{"compound": "tetragonal MnAg2SiS4", "space_group": "I-42m", "method": "ML-DFT-r2SCAN", "largest spin moment within a sphere [μB]": 4.23}
{"compound": "orthorhombic PdCrCa", "space_group": "Cmcm", "method": "ML-DFT-r2SCAN", "largest spin moment within a sphere [μB]": 3.31}
{"compound": "orthorhombic V3Ba8Te4N4", "space_group": "Ibam", "method": "ML-DFT-r2SCAN", "largest spin moment within a sphere [μB]": 1.03}
{"compound": "tetragonal Ga4V2Cu", "space_group": "I4/mmm", "method": "ML-DFT-r2SCAN", "largest spin moment within a sphere [μB]": 1.62}
{"compound": "rhombohedral IrCr2N", "space_group": "R3m", "method": "ML-DFT-r2SCAN", "largest spin moment within a sphere [μB]": 2.06}
{"compound": "tetragonal AlCo2B2", "space_group": "P4/mbm", "method": "ML-DFT-r2SCAN", "largest spin moment within a sphere [μB]": 0.63}
{"compound": "monoclinic Ni2CaO4", "space_group": "P2/c", "method": "ML-r²SCAN+U", "largest spin moment within a sphere [μB]": 1.17}
{"compound": "tetragonal Sn3Pd12V", "space_group": "P4/mmm", "method": "ML-DFT-r2SCAN", "largest spin moment within a sphere [μB]": 1.63}
{"compound": "monoclinic Co2Te3", "space_group": "Cc", "method": "ML-DFT-r2SCAN", "largest spin moment within a sphere [μB]": 1.35}
{"compound": "tetragonal Ga4V2Hf", "space_group": "I4/mmm", "method": "ML-DFT-r2SCAN", "largest spin moment within a sphere [μB]": 1.38}
{"compound": "trigonal Mn2ZnSb2", "space_group": "P-3m1", "method": "ML-r²SCAN+rVV10", "largest spin moment within a sphere [μB]": 4.06}
{"compound": "NdGaCo5Ge5", "space_group": "P4/mmm", "method": "ML-DFT-r2SCAN", "remark": "4f moments left out", "largest spin moment within a sphere [μB]": 0.91}
{"compound": "orthorhombic Mo6Ta5Ti", "space_group": "Immm", "method": "ML-DFT-r2SCAN", "largest spin moment within a sphere [μB]": 0.42}
{"compound": "Sr3Ru2O7", "space_group": "P-62m", "method": "ML-DFT-r2SCAN", "largest spin moment within a sphere [μB]": 1.06}
{"compound": "triclinic Mn4PC3S20", "space_group": "P1", "method": "ML-r²SCAN+U+rVV10", "largest spin moment within a sphere [μB]": 3.26}
{"compound": "Mn2Co2InIrAl2", "space_group": "P-4m2", "method": "ML-DFT-r2SCAN", "largest spin moment within a sphere [μB]": 3.56}
{"compound": "triclinic WFe6Ge2", "space_group": "P-1", "method": "ML-DFT-r2SCAN", "largest spin moment within a sphere [μB]": 2.75}
{"compound": "CaCe3Bi4O12", "space_group": "Pm", "method": "ML-r²SCAN+U", "largest spin moment within a sphere [μB]": 0.68}
{"compound": "orthorhombic Cd2MnSc", "space_group": "Pmmm", "method": "ML-DFT-r2SCAN", "largest spin moment within a sphere [μB]": 4.01}
{"compound": "VIn3Ni6P6", "space_group": "P4/mmm", "method": "ML-DFT-r2SCAN", "largest spin moment within a sphere [μB]": 1.21}
{"compound": "monoclinic CrBaO3", "space_group": "P21/m", "method": "ML-r²SCAN+U", "largest spin moment within a sphere [μB]": 1.59}
{"compound": "NbZn4Mn5", "space_group": "P4/mmm", "method": "ML-DFT-r2SCAN", "largest spin moment within a sphere [μB]": 3.74}
{"compound": "rhombohedral Pt4Cr", "space_group": "R-3m", "method": "ML-DFT-r2SCAN", "largest spin moment within a sphere [μB]": 2.96}
{"compound": "La10GaGe12Ru2", "space_group": "R-3m", "method": "ML-DFT-r2SCAN", "largest spin moment within a sphere [μB]": 0.41}
{"compound": "trigonal Hf2MnSr3O9", "space_group": "P-3m1", "method": "ML-r²SCAN+U", "largest spin moment within a sphere [μB]": 2.61}
{"compound": "CaMoSn", "space_group": "P4/nmm", "method": "ML-DFT-r2SCAN", "largest spin moment within a sphere [μB]": 0.35}
{"compound": "cubic FeMnNbW", "space_group": "F-43m", "method": "ML-DFT-r2SCAN", "largest spin moment within a sphere [μB]": 2.13}
{"compound": "FeGeCrO6", "space_group": "P42nm", "method": "ML-r²SCAN+U", "largest spin moment within a sphere [μB]": 3.71}
{"compound": "tetragonal Bi4Pd3MnBa2", "space_group": "P-4m2", "method": "ML-DFT-r2SCAN", "largest spin moment within a sphere [μB]": 4.26}
{"compound": "rhombohedral RuCu4CoSr4", "space_group": "R3m", "method": "ML-DFT-r2SCAN", "largest spin moment within a sphere [μB]": 1.70}
{"compound": "Ti4MnIr", "space_group": "P4/mmm", "method": "ML-DFT-r2SCAN", "largest spin moment within a sphere [μB]": 1.99}
{"compound": "cubic AgGd", "space_group": "Pm-3m", "method": "ML-DFT-r2SCAN", "largest spin moment within a sphere [μB]": 7.16}